Within ML-r2SCAN+rVV10 with HSE06 band edges, Pna2_1 ZnSiN2(010) with a P6_3mc InN(10-10) overlayer is found to have a band offset VBM(InN) − VBM(ZnSiN2) of 0.85 eV.
Within ML-r2SCAN+rVV10 with HSE06 band edges, P-3m1 Hf2N2S(0001) with a R-3m BaNiF6(11-20) overlayer is found to have a band offset VBM(BaNiF6) − VBM(Hf2N2S) of -3.57 eV.
P4_2/mnm TiO2(101) with a P-4m2 Si3Ge(210) [diamond structure (310)] overlayer, fit 2 was studied in ML-r2SCAN+rVV10 with HSE06 band edges, where its band offset VBM(Si3Ge) − VBM(TiO2) equals 2.71 eV.
Within ML-r2SCAN+rVV10 with HSE06 band edges, C2/c BiVO4(010) with a P4/nmm LaOBr(001) overlayer is found to have a band offset VBM(LaOBr) − VBM(BiVO4) of 0.01 eV.
Within ML-r2SCAN+rVV10 with HSE06 band edges, P-3m1 BaMg2As2(0001) with a F-43m YNiBi(110) overlayer is found to have a band offset VBM(YNiBi) − VBM(BaMg2As2) of 1.22 eV.
C2/c YNbO4(22-1) with a Fm-3m CaS(100) overlayer was studied in ML-r2SCAN+rVV10 with HSE06 band edges, where its band offset VBM(CaS) − VBM(YNbO4) equals 2.14 eV.
Within ML-r2SCAN+rVV10 with HSE06 band edges, P-43m Cu3TaSe4(110) with a Fm-3m KF(100) overlayer is found to have a band offset VBM(KF) − VBM(Cu3TaSe4) of -3.80 eV.
P-3m1 MgAl2C2(0001) with a C2/m Gd3BiO3(001) overlayer was studied in ML-r2SCAN+rVV10 with HSE06 band edges (remark: 4f levels left out), where its band offset VBM(Gd3BiO3) − VBM(MgAl2C2) equals 1.60 eV.